Machine-learning estimates for materials that may not exist

CsHfF5 (space group Cmce)
functional: ML-r²SCAN
ε∞ (r2SCAN): 2.30

Li2ErPdF6 (space group C2)
functional: ML-r²SCAN
high-frequency relative permittivity: 2.74

cesium strontium chloride (CsSrCl3) (space group Pm-3m)
functional: ML-r²SCAN+rVV10 and HSE06
high-frequency relative permittivity: 2.50

ScAu3S6 (space group R3)
functional: ML-r²SCAN
ε∞ (r2SCAN): 13.4

Co2Ti2O7 (space group P21/c)
functional: ML-r²SCAN
ε∞ (r2SCAN): 6.85

Rb5SnP3 (space group C2/m)
functional: ML-r²SCAN
ε∞ (r2SCAN): 5.57

Zn2SiGeAs4 (space group I-4)
functional: ML-r²SCAN
high-frequency relative permittivity: 12.1

SrCaMnAlO5 (space group C2)
functional: ML-r²SCAN+U and HSE06
high-frequency relative permittivity: 3.74

CaBi2O4 (space group C2/m)
functional: ML-r²SCAN
ε∞ (r2SCAN): 4.82

Na4Ag4I7F21 (space group I4mm)
functional: ML-HSE06
high-frequency relative permittivity: 3.10

AcAgMo2O8 (space group I-4)
functional: ML-r²SCAN
high-frequency relative permittivity: 4.23

LaYGa2O6 (space group R3)
functional: ML-r²SCAN
high-frequency relative permittivity: 4.34